Estimates for ideal, clean interfaces

| Compound | Functional | Remark | Result |
|---|---|---|---|
| tetragonal YSi2(001) on hexagonal Co(10-10) | estimated r²SCAN+rVV10 | - | work per unit area to separate the interface into two free surfaces 3.67 J/m2 |
| tetragonal MoO2(001) on cubic Ac(111) | estimated r²SCAN+rVV10 | - | work per unit area to separate the interface into two free surfaces 2.86 J/m2 |
| rhombohedral MgPSe3(0001) on orthorhombic SrN6(001) | estimated r²SCAN+rVV10 | - | work per unit area to separate the interface into two free surfaces 0.16 J/m2 |
| orthorhombic SiS2(010) on tetragonal SnO2(100) | estimated r²SCAN+rVV10 | - | work per unit area to separate the interface into two free surfaces 0.26 J/m2 |
| cubic ThSe(100) on cubic ThRh3(111) | estimated r²SCAN+rVV10 | - | work per unit area to separate the interface into two free surfaces 2.85 J/m2 |
| hexagonal LiPd(10-10) on tetragonal Y2BiO2(001) | estimated r²SCAN+rVV10 | - | work per unit area to separate the interface into two free surfaces 2.77 J/m2 |
| cubic ScPt(111) on cubic VIr3(111) | estimated r²SCAN+rVV10 | - | work per unit area to separate the interface into two free surfaces 3.78 J/m2 |
| cubic TaC(100) on cubic LuRh2(100) | estimated r²SCAN+rVV10 | - | work per unit area to separate the interface into two free surfaces 3.3 J/m2 |
| P4/mmm PdHg(110) on Pnma PtGe(011) | estimated r²SCAN+rVV10 | - | work per unit area to separate the interface into two free surfaces 2.01 J/m2 |
| K(110)/CeO2(110) | estimated r²SCAN+rVV10 | this method failed a lab check: a work of adhesion's change between two substrates | reversible work per unit area to separate the interface into two free surfaces 0.95 J/m2 |
| Im-3m Li(111) on P42/mnm MoO2(100) | estimated r²SCAN+rVV10 | - | work per unit area to separate the interface into two free surfaces 2.48 J/m2 |
| orthorhombic Pt2Ge3(100) on InSe(0001) [P63/mmc] | estimated r²SCAN+rVV10 | this method failed a lab check: work of separation | work per unit area to separate the interface into two free surfaces 0.79 J/m2 |
| Li(110)/Ta-terminated tungsten carbide-structured TaN(10−12) | estimated r²SCAN+rVV10 | this method has passed no lab check, and failed one on pairs that react | reversible work per unit area to separate the interface into two free surfaces 2.22 J/m2 |
| cubic NdPt2(111) on cubic ZrIr3(100) | estimated r²SCAN+rVV10 | - | work per unit area to separate the interface into two free surfaces 4.52 J/m2 |
| orthorhombic ScGe(010) on orthorhombic WTe2(001) | estimated r²SCAN+rVV10 | - | work per unit area to separate the interface into two free surfaces 0.95 J/m2 |
| cubic KH(110) on rhombohedral CaCN2(11-20) | estimated r²SCAN+rVV10 | - | work per unit area to separate the interface into two free surfaces 0.87 J/m2 |
| cubic TbHg(110) on monoclinic Cu2GeS3(010) | estimated r²SCAN+rVV10 | this method failed a lab check: work of separation | work per unit area to separate the interface into two free surfaces 2.17 J/m2 |
| tetragonal Nb5Ge3(110) on hexagonal Ti(10-10) | estimated r²SCAN+rVV10 | - | work per unit area to separate the interface into two free surfaces 4.26 J/m2 |
| trigonal CaMg2As2(0001) on cubic PbS(111) | estimated r²SCAN+rVV10 | - | work per unit area to separate the interface into two free surfaces 0.81 J/m2 |
| rhombohedral RhF3(01-12) on orthorhombic SrCaGe(001) | estimated r²SCAN+rVV10 | - | work per unit area to separate the interface into two free surfaces 2.89 J/m2 |
| cubic VN(100) on hexagonal Ti(10-10) | estimated r²SCAN+rVV10 | - | work per unit area to separate the interface into two free surfaces 4.63 J/m2 |
| trigonal TiSe2(0001) on hexagonal KSnAs(10-10) | estimated r²SCAN+rVV10 | this method failed a lab check: work of separation | work per unit area to separate the interface into two free surfaces 0.61 J/m2 |
| orthorhombic NiGe(001) on cubic BaTe(100) | estimated r²SCAN+rVV10 | this method failed a lab check: work of separation | work per unit area to separate the interface into two free surfaces 0.74 J/m2 |
| Pb(111)/LaOCl(001) | estimated r²SCAN+rVV10 | this method failed a lab check: a work of adhesion's change between two substrates | reversible work per unit area to separate the interface into two free surfaces 0.29 J/m2 |
| cubic YMg(100) on orthorhombic CoGe2(201) | estimated r²SCAN+rVV10 | - | work per unit area to separate the interface into two free surfaces 3.07 J/m2 |
| hexagonal LaZn5(10-10) on tetragonal PbTiO3(100) | estimated r²SCAN+rVV10 | this method failed a lab check: work of separation | work per unit area to separate the interface into two free surfaces 2.2 J/m2 |
| Mg(0001) on NiGe(210) (MnP structure) | estimated r²SCAN+rVV10 | this method has passed no lab check, and failed one on pairs that react | reversible work per unit area to separate the interface into two free surfaces 1.87 J/m2 |
| monoclinic SrAl4O7(100) on orthorhombic BaCO3(100) | estimated r²SCAN+rVV10 | - | work per unit area to separate the interface into two free surfaces 0.85 J/m2 |
| hexagonal Mg(10-10) on rhombohedral AgScO2(01-12) | estimated r²SCAN+rVV10 | this method failed a lab check: work of separation | work per unit area to separate the interface into two free surfaces 1.35 J/m2 |
| tetragonal CoPt(001) on tetragonal TiGa3(001) | estimated r²SCAN+rVV10 | - | work per unit area to separate the interface into two free surfaces 5.25 J/m2 |
| K(110)/ZrC(001) | estimated r²SCAN+rVV10 | this method has passed no lab check, and failed one on pairs that react | reversible work per unit area to separate the interface into two free surfaces 0.59 J/m2 |
| cubic TiCoSb(110) on rhombohedral KSmS2(10-14) | estimated r²SCAN+rVV10 | - | work per unit area to separate the interface into two free surfaces 1.07 J/m2 |